Q: What does ML-r²SCAN + SOC give for C6H5N3S (space group P2_1/c)?
A: The conduction-band spin splitting is 0.0 meV.

Task: estimate the ML-r²SCAN+rVV10 result for IrAm6Br10 (space group P-1).
Answer: formation energy with SOC -1.82 eV per atom